## Zr3Pa3Cr2As3C4 [I-4]
ML-DFT-r2SCAN results
volume: 16.5 A^3/atom

## H2CaThTi4O12 [Immm, orthorhombic]
ML-r2SCANh results
volume: 10.9 A^3/atom